Surrogate-model predictions

surrogate HSE06 run on HfO2 (Pca21), Na on Hf's site next to interstitial O finished: pair binding energy ((Na_Hf–O_i)^{-5} from Na_Hf^{-3} + O_i^{-2}, positive means attraction) = -0.21 eV
ML-estimated HSE06 run on argutite (germanium dioxide), complex of a Ge vacancy defect and a Ni interstitial defect finished: pair binding energy ((Vac_Ge–Ni_i)^{-1} from Vac_Ge^{-2} + Ni_i^{+1}, positive means attraction) = 4.73 eV
ML-estimated HSE06 run on beta-silicon nitride (#176), complex of Si-site Nb and Si-site Y finished: pair binding energy (Fermi level at the conduction band minimum, positive means attraction) = -0.43 eV
ML-predicted HSE06 run on zinc-blende gallium arsenide (#216), complex of Ga-site Ca and Ga-site Mg finished: pair binding energy ((Ca_Ga–Mg_Ga)^{-1} from Ca_Ga^{-1} + Mg_Ga^{-1} + h⁺, positive means attraction) = -0.01 eV
estimated HSE06 run on wurtzite beryllium oxide, complex of Be-site Mo and a Na interstitial defect finished: pair binding energy ((Mo_Be–Na_i)^{-1} from Mo_Be^{-2} + Na_i^{+1}, positive means attraction) = 2.61 eV
estimated HSE06 run on cubic Sc2O3 (Ia-3), Se on O's site next to interstitial H finished: pair binding energy (Fermi level in the middle of the gap, positive means attraction) = 0.34 eV
estimated HSE06 run on monoclinic InGaZnO4 (IGZO) (#10), complex of Ga-site Al and Ga-site Li, an ordered alloy finished: pair binding energy ((Al_Ga–Li_Ga)^{0} from Al_Ga^{0} + Li_Ga^{0}, positive means attraction) = 0.08 eV
ML-predicted HSE06 run on zinc-blende InP (F-43m), C on In's site next to Lu on In's site finished: pair binding energy (Fermi level in the middle of the gap, positive means attraction) = 0.24 eV
surrogate HSE06 run on alpha-quartz SiO2 (P3221), Mg on Si's site next to Sb on Si's site finished: pair binding energy ((Mg_Si–Sb_Si)^{-1} from Mg_Si^{-2} + Sb_Si^{+1}, positive means attraction) = 2.34 eV
surrogate HSE06 run on α-Al2O3 (R-3c), Mn on Al's site next to N on O's site finished: pair binding energy ((Mn_Al–N_O)^{-1} from Mn_Al^{0} + N_O^{-1}, positive means attraction) = 0.8 eV
estimated HSE06 run on zinc-blende aluminum arsenide (#216), complex of Al-site Be and Al-site P finished: pair binding energy (Fermi level in the middle of the gap, positive means attraction) = 0.7 eV
ML-HSE06 run on monoclinic zirconia (#14), complex of a F interstitial defect and a N interstitial defect finished: pair binding energy ((F_i–N_i)^{+2} from F_i^{0} + N_i^{+2}, positive means attraction) = 1.31 eV
ML-predicted HSE06 run on zinc-blende silicon carbide, complex of Si-site N and a Be interstitial defect finished: pair binding energy (neutral pair from neutral constituents, positive means attraction) = 2.48 eV
ML-estimated HSE06 run on diamond-cubic germanium (#227), complex of an In substitutional and a Mg substitutional finished: pair binding energy (neutral pair from neutral constituents, positive means attraction) = 0.11 eV
surrogate HSE06 run on anatase titanium dioxide (#141), complex of O-site Br and O-site C finished: pair binding energy ((Br_O–C_O)^{+5} from Br_O^{+1} + C_O^{+4}, positive means attraction) = -0.11 eV
ML-predicted HSE06 run on wurtzite zinc oxide (#186), complex of Zn-site Na and Zn-site Ta finished: pair binding energy (neutral pair from neutral constituents, positive means attraction) = 3.24 eV